Learned estimates of DFT results for real and hypothetical materials (not simulated directly):

Q: What does ML-r²SCAN+U, with HSE06's ε∞ give for Cs3Rb4KF8 (space group R-3m, no. 166)?
A: The static dielectric constant is 7.8.